Calculated results with some random noise added

At the approximate HSE06 level, Be on Si's site next to Cl on C's site in 4H-SiC shows a pair binding energy (Be_Si(-2) + Cl_C(+3) → Be_Si–Cl_C(+1)) of 4.34 eV.